Formula  Space group  Functional  Result
Sc8Cr2Ag  Imm2  ML-DFT-r2SCAN  paramagnetic Curie–Weiss temperature -172 K
Ca6NbSi15Pt12  P-3m1, No. 164  ML-DFT-r2SCAN  spin-orbit-corrected formation energy per atom -0.84 eV/atom
RaTi5O11  Pnma, No. 62  ML-DFT-r2SCAN  intensity of the strongest IR band 4170 km/mol
SiIrS4  C2/m, No. 12  ML-r2SCAN+rVV10  ε2 at 1.5 eV excluding the intraband (Drude) term 2.04
SrIn2N2  R-3m, No. 166  ML-r2SCAN+rVV10  DOS effective mass md* of the conduction band 0.102 m0
CaCuCrTe3  P21/m  ML-r2SCAN+rVV10  molecular-field ordering temperature 226 K
BaPdGa4  Cmcm, No. 63  ML-DFT-r2SCAN  ε2 at 633 nm 20.1
CrInRe4O16  R3m, No. 160  ML-DFT-r2SCAN  elastic modulus (E) 44.5 GPa
NaNbO3  Pnma, No. 62  ML-DFT-r2SCAN  electron effective mass me* along the c direction 0.53 m0
ordered SrHf0.5Ti0.5S3  P4mm, No. 99  ML-DFT-r2SCAN  estimated direct band gap with SOC 0.54 eV
C17H13ISe  P-1  ML-r2SCAN+SOC  SOC-induced spin-splitting parameter α (conduction band) 0.0000 eV Å
Ag9Zn2Si2  I-43m, No. 217  ML-DFT-r2SCAN  K/μ 3.34